Rough figures, taken from calculations and perturbed at random

With approximate HSE06, we obtain for a single F interstitial directly beside substitutional Ba on the Hf site in monoclinic HfO2 (remark: Ba_Hf–F_i can rearrange into a lower defect) a transition level above valence band (-1/-3) of 2.57 eV. Calculations on the F_O-N_O complex in monoclinic ZrO2 (P21/c) with approximate HSE06 yield a ε(0/-1) above the valence band maximum of 5.17 eV. With approximate HSE06, we obtain for interstitial F next to interstitial F in wurtzite GaN (P63mc) (remark: the host may rearrange around F_i–F_i(+1)) a (+1/-1) level measured from the valence band maximum of 1.97 eV. With approximate HSE06, we obtain for N on O's site next to Ti on Hf's site in HfSiO4 (I41/amd) a 0/-1 level, VBM-referenced of 2.01 eV. With approximate HSE06, we obtain for a complex of C substituting for Si and a Na atom at an interstitial site in α-quartz SiO2 (remark: the host may rearrange around C_Si–Na_i(-1); C_Si–Na_i can rearrange into a lower defect) a location of ε(0/-1) above the valence band edge of 6.64 eV.